crystal	functional	remark	valence band offset Ev(GaN) − Ev(In0.0625Al0.1875Ga0.75N) [eV]
GaN/In0.0625Al0.1875Ga0.75N, pseudomorphic on ZnO(0001)	ML-HSE06 + spin-orbit coupling	this method failed a lab check	0.08